Note: every value here is a machine-learned estimate of the named method's result; none was calculated or measured. Some random noise has been added.

The value we adopt for the ML-estimated r2SCAN best-site segregation energy of interstitial S where Sn (white tin) meets Si(110) (remark: an idealized interface) is about -2.20 eV.
Evaluating the pair binding energy (neutral charge states, negative if unbound) for fluorite CaF2 containing Mg substituting for Ca and Al at a site normally held by Ca as nearest neighbours with ML-estimated HSE06 gives 1.2 eV.
The short answer is that the ML-estimated r2SCAN bulk-to-interface segregation energy for the Hf interstitial in the interfacial region of ZrSi/Si(110) (remark: an idealized interface) is about -1.74 eV.
[ML-estimated HSE06] The sequential binding energy (energy with which the preformed neutral cluster holds one further neutral interstitial) for Ni at an interstitial site trapped by a monovacancy with one N substituted in its first shell in Ge is about 3.1 eV.
For a system consisting of the interface between La(111) and B-ended CuAl2-type Ta2B(001) containing Cl at 4.5 atoms per nm² (remark: not checked against measurements), the ML-estimated r2SCAN relaxed work of adhesion is 1.96 J/m2.
